Estimates for ideal, clean interfaces

With surrogate r2SCAN+rVV10, we obtain for I-42d CaGeN2(110) on Immm RbO(011) an interface separation energy of 0.47 J m-2.